compound  space group  functional  states at the Fermi level [per eV per atom]
Y8HgTe4S3  R-3m  ML-r²SCAN+rVV10  0.377